Surrogate-model predictions for possibly hypothetical materials (not calculations).

ScBO₂Te (Cmc2₁) by ML-r2SCAN -> formation enthalpy with spin-orbit coupling -2.44 eV per atom
BaSe (1 1 0) (Fm-3m) by ML-r²SCAN+rVV10 -> energy of filled surface states above the top of the valence band 0.422 eV
ordered Mg₀.₅Zn₀.₅TiO₃ (P4₂mc) by ML-r²SCAN+U and HSE06 -> largest longitudinal component of the piezoelectric stress tensor in any direction 1.23 C/m²
Ba₃SrPu₃MnAg₈S₁₆ (P4/mmm) by ML-r2SCAN -> largest phonon frequency in the Brillouin zone 331 1/cm
PbF₂ (P2₁2₁2₁) by ML-HSE06 -> electronic polarizability αe 5.12 Å³ per formula unit
Gd₈Lu₇IrO₂₄ (P-1) by ML-r2SCAN -> Debye characteristic temperature 385 K
Cd₂NdInSe₅ (P1) by ML-r²SCAN+rVV10 -> C11 81 GPa
HfNbRh₂ (Fm-3m) by ML-r2SCAN -> ε2^inter(0.75 eV) 54